crystal  functional  remark  result
β-Al0.5Ga1.5O3/β-Al0.25In0.25Ga1.5O3 heterostructure (substrate: β-AlGaO3(001))  an ML model of a dielectric-dependent hybrid + spin-orbit coupling  this method failed a lab check  electron barrier from β-Al0.5Ga1.5O3 into β-Al0.25In0.25Ga1.5O3 -0.47 eV
K0.5Na0.5NbO3/Ba0.5Sr0.5Hf0.25Ti0.75O3 heterostructure (substrate: SrTiO3(001))  an ML model of a dielectric-dependent hybrid + spin-orbit coupling  this method failed a lab check  electron barrier from K0.5Na0.5NbO3 into Ba0.5Sr0.5Hf0.25Ti0.75O3 0.55 eV
Ba0.5Sr0.5Hf0.25Ti0.75O3/KNbO3 heterostructure (substrate: KNb0.75Sb0.25O3(001))  an ML model of a dielectric-dependent hybrid + spin-orbit coupling  this method failed a lab check  electron barrier from Ba0.5Sr0.5Hf0.25Ti0.75O3 into KNbO3 -0.61 eV
BiLuO3/Ba0.5Sr0.5Zr0.75Sn0.25O3 heterostructure (substrate: La0.5Bi0.5In0.5Y0.5O3(001))  an ML model of a dielectric-dependent hybrid + spin-orbit coupling  this method failed a lab check  electron barrier from BiLuO3 into Ba0.5Sr0.5Zr0.75Sn0.25O3 0.98 eV